Surrogate-model predictions

formula & method & remark & work of interfacial separation [J/m^2] \\
\hline
NbPd$_3$ (101)/Ba$_2$ZnSb$_2$ (011) interface & surrogate r²SCAN+rVV10 & this method failed a lab check: work of separation & 2.1 \\
Pnnm FeAs2(010) on P-31m BaSb2O6(10-11) & surrogate r²SCAN+rVV10 & - & 1 \\
HfSi (210)/c-BN (100) interface & surrogate r²SCAN+rVV10 & this method failed a lab check: work of separation & 2.3 \\
NbP (103)/fcc Co (100) interface & surrogate r²SCAN+rVV10 & - & 3.7 \\